Estimated by a model fitted to DFT

formula & space group & case & functional & result \\
\hline
CdTe & F-43m & O on the Te site paired with a Te vacancy in charge state +2, zinc-blende & estimated r2SCAN & migration energy 1.44 eV \\
HfSiO4 & - & interstitially diffusing Sc in charge state +1, zircon-type & estimated HSE06 & rate-limiting migration barrier 0.3 eV \\
HfZrO4 & - & Al(i) [+1], ordered ferroelectric & ML-predicted r2SCAN & migration barrier 2.02 eV \\
Si & Fd-3m & As_Si bound to a nearest-neighbour Si vacancy, q = +2, diamond-cubic & ML-HSE06 & migration barrier 1.71 eV \\
Pt & Fm-3m & substitutional I on the Pt sublattice diffusing with a Pt vacancy, fcc & ML-r2SCAN & kinetic barrier to long-range diffusion 1.29 eV \\
Y2O3 & Ia-3 & Cd_Y with a neighbouring V_Y in the -4 charge state, bixbyite & ML-estimated r2SCAN & activation energy for migration 2.33 eV \\
WC-type TaN & - & Ru on the N site paired with a N vacancy & ML-r2SCAN & diffusion barrier 4.96 eV \\
La2O3 & - & S(i), q = 0, hexagonal & ML-r2SCAN & activation energy for migration 0.86 eV \\
SiO2 & - & H interstitial in charge state +1, α-quartz & estimated HSE06 & activation energy for migration 0.55 eV \\
AlAs & F-43m & interstitial I diffusion, zinc-blende, charge -1 & ML-HSE06 & migration energy 1.16 eV \\
Ge & - & diffusing Si interstitials carrying total charge +2, diamond-cubic & surrogate r2SCAN & migration barrier 1.07 eV \\
ZnS & - & interstitial Ge in charge state -2, zinc-blende & surrogate r2SCAN & migration enthalpy 0.93 eV \\
GaSb & - & vacancy-assisted Ca on Ga sites (with V_Ga), q = +2, zinc-blende & ML-estimated r2SCAN & migration barrier 1.81 eV \\
HfO2 & Pca21 & Al in interstitial configuration with charge -1, polar orthorhombic & ML-predicted r2SCAN & migration enthalpy 1.6 eV \\
MgO & Fm-3m & +5 state of As in interstitial configuration, rock-salt & ML-r2SCAN & migration energy 3.17 eV \\
Al2O3 & C2/m & migration of interstitial Sn, θ-phase, charge +2 & ML-predicted HSE06 & migration barrier 1.14 eV \\
GaP & F-43m & Ba migration by the vacancy mechanism, zinc-blende, on Ga's site, paired with a vacancy of Ga, charge -4 & ML-predicted r2SCAN & migration barrier 2.48 eV \\
Cu2O & Pn-3m & Cr migration by the interstitial mechanism, cuprite, charge +1 & surrogate HSE06 & migration barrier 0.57 eV \\
Si3N4 & P63/m & +1 state of Ti_i, β-phase & ML-estimated r2SCAN & energy barrier for diffusion (excluding formation) 0.86 eV \\
Sc2O3 & - & N in interstitial configuration carrying total charge -1, bixbyite & ML-estimated r2SCAN & energy barrier for diffusion (excluding formation) 1.45 eV \\
rhombohedral YOF & - & Ar_i carrying total charge 0 & ML-estimated r2SCAN & kinetic barrier to long-range diffusion 1.33 eV \\
CaF2 & - & Co(i) in the 0 charge state, fluorite-type & surrogate r2SCAN & kinetic barrier to long-range diffusion 1.05 eV \\
zinc-blende ZnTe & - & C_int in charge state -2 & ML-r2SCAN & migration barrier 0.77 eV \\
3C-SiC & - & Mg atom at an interstitial site, q = +2 & surrogate r2SCAN & rate-limiting migration barrier 2.53 eV \\